| formula | symmetry | case | method | specific surface energy [J/m²] |
|---|---|---|---|---|
| AgMgEr | No. 189 | (21-30) surface plane | ML-DFT (r2SCAN) | 1.14 |
| ZnBa4O | No. 63 | (110) surface plane | ML-DFT (r2SCAN) | 0.32 |
| LaBi2Te4I | R3m | (01-18) surface | ML-r2SCAN+rVV10 | 0.44 |
| Mo5Bi6O20 | No. 160 | (11-23) surface plane | ML-r2SCAN+rVV10 | 0.98 |